A fitted model's guesses for real and hypothetical materials (not first-principles results).

1. Sn6RhMg (I4/mmm): ML-r2SCAN meta-GGA elastic constant (C13) 45 GPa
2. Ca4Al2As (I4_1/amd): ML-r2SCAN meta-GGA elastic constant (C13) 23 GPa
3. Zr6TcSb2 (P-62m): ML-r2SCAN meta-GGA elastic constant (C13) 86 GPa
4. C2H10P2N2O4 (C2/c): ML-r2SCAN+rVV10 elastic constant (C13) 13 GPa
5. AgYTeO6 (P-31c): ML-r2SCAN meta-GGA elastic constant (C13) 55 GPa
6. ScHf2Ni4Ge4 (Immm): ML-r2SCAN meta-GGA elastic constant (C13) 91 GPa
7. Ho2ZrTe4Si4 (Imma): ML-r2SCAN meta-GGA elastic constant (C13) 37 GPa
8. P4PtSn8 (Pmm2): ML-r2SCAN meta-GGA elastic constant (C13) 37 GPa
9. Sc4RhPt2Zn (R-3m): ML-r2SCAN meta-GGA elastic constant (C13) 91 GPa
10. Ba8Ag (Immm): ML-r2SCAN meta-GGA elastic constant (C13) 3 GPa
11. Ca2NiTlO6 (C2/m): ML-r2SCAN+U elastic constant (C13) 99 GPa
12. Hf5Zn21In8Ga14Ge14 (I-4m2): ML-r2SCAN meta-GGA elastic constant (C13) 51 GPa